CuCd(TeO3)2 (No. 14)
functional: ML-r²SCAN
C44: 31.8 GPa

junction between Al0.125Ga0.875As0.5P0.5 and GaAs0.125P0.625Sb0.25, strained to GaAs0.25P0.75 (001)
functional: ML-HSE06+SOC
predicted Eg(Al0.125Ga0.875As0.5P0.5): 1.95 eV

C2H6N4S (No. 15)
functional: ML-r2SCAN+rVV10
transverse wave speed cT: 1.94 km s⁻¹

Pb9Zn2Ga (No. 123)
functional: ML-r²SCAN
hyperbolic spectral bandwidth Δ(ħω): 0.000 eV